Machine-learning estimates, not calculations

compound  theory  remark  work of separation [J/m^2]
CuGaSe2 (110) on TlBr (110)  ML-estimated r2SCAN+rVV10  -  0.5
bcc W (100) on ThIr5 (10-10)  ML-estimated r2SCAN+rVV10  -  5.7
Pmn21 Ag3PSe4(010) on I4/mmm Sr4As2O(110)  ML-estimated r2SCAN+rVV10  -  0.7
NbIr (100) on PtO2 (100)  ML-estimated r2SCAN+rVV10  this method failed a lab check: work of separation  5.2
CrO2 (110) on Ga2Te5 (100)  ML-estimated r2SCAN+rVV10  this method failed a lab check: work of separation  0.5
SrSn (010) on TaAs2 (10-1)  ML-estimated r2SCAN+rVV10  -  1.1
Ti2AlC (0001) on LiPd (0001)  ML-estimated r2SCAN+rVV10  -  4.5
P-6m2 MoC(10-10) on P63mc MoN(10-11)  ML-estimated r2SCAN+rVV10  -  4.2
Sr (10-11) on monoclinic HfO2 (10-1)  ML-estimated r2SCAN+rVV10  this method failed a lab check: work of separation  1.4
TaB (111)–Pb (001) interface  ML-estimated r2SCAN+rVV10  this method has passed no lab check, and failed one on pairs that react  1.8
P4/nmm InBi(001) on Pm-3m LuMg(100)  ML-estimated r2SCAN+rVV10  -  2.1
CoSn2 (100) on TiB2 (0001)  ML-estimated r2SCAN+rVV10  -  3.2